However they are worded, all statements below give machine-learned estimates of the named method's results, not calculations or measurements. Some random noise has been added.

If ML-HSE is used for Re_C–Sc_i in cubic diamond (carbon), the resulting binding energy (positive if they attract) (between neutral defects) is about 4.85 eV.
Result for a molybdenum-on-indium substitution next to an arsenic-on-indium substitution in bixbyite In₂O₃, ML-HSE level, binding energy (positive if they attract) (between neutral defects): about 0.3 eV.
Property: E$_{b}$ (neutral pair from neutral constituents, isolated defects minus complex); system: a nearest-neighbor Cl$_{O}$–Sb$_{O}$ pair in rutile SnO$_{2}$; ML-HSE value: 0.55 eV.
Our ML-HSE estimate of the E$_{bind}$ for neutral defects (energy released on pairing) for a defect pair of substitutional Sb on the La site and substitutional Te on the O site in hexagonal La$_2$O$_3$ is 0.6 eV.
System: Si on Al's site next to Zr on Al's site in α-Al2O3 (R-3c); functional: ML-HSE; binding energy of the complex (positive means attraction) for neutral pair from neutral constituents: 0.24 eV.
Our ML-HSE estimate of the binding energy (neutral defects, energy cost of separating the pair) for the complex formed by a vanadium-for-Zr substitution and interstitial Na in monoclinic ZrO2 is 1.5 eV.
The table lists the ML-HSE binding energy (neutral defects, energy released on pairing) for a Ca-for-Si substitution paired with a Cl interstitial defect in orthorhombic Si2N2O (Cmc2_1) as 2.28 eV.
Next is a Mo–Hf defect pair ($\mathrm{Mo_{i}}$–$\mathrm{Hf_{i}}$) in θ-Al$_{2}$O$_{3}$ (No. 12), where ML-HSE puts the complex binding energy (positive if bound) for neutral defects at about 1.70 eV.
In the case of the N_C-Cu_i complex in 3C-SiC, the binding energy (positive if they attract) (between neutral defects) from ML-HSE is about 1.1 eV.
